Surrogate-model predictions

* tetragonal InBi(001)/cubic SrTe(100): surrogate r2SCAN+rVV10 (remark: this method failed a lab check: work of separation) W_sep 0.4 J/m^2
* hexagonal GaN(0001)B/hexagonal MoTe2(0001): surrogate r2SCAN+rVV10 W_sep 0.5 J/m^2
* cubic ScAl3(100)/fcc Ag(100): surrogate r2SCAN+rVV10 W_sep 2.6 J/m^2
* tetragonal PtS(001)/cubic BaSnO3(110): surrogate r2SCAN+rVV10 W_sep 1 J/m^2
* Ibam Ba2ZnSb2(010) on R-3m SrCN2(11-20): surrogate r2SCAN+rVV10 W_sep 0.7 J/m^2
* β-Mn-type Mo3Al2C(110)/tetragonal Nb3Si2(110): surrogate r2SCAN+rVV10 W_sep 5.1 J/m^2
* cuprite Cu2O(111)/4H SiC(0001)A: surrogate r2SCAN+rVV10 W_sep 3 J/m^2
* cubic NaCl(100)/cubic SrS(100): surrogate r2SCAN+rVV10 W_sep 0.3 J/m^2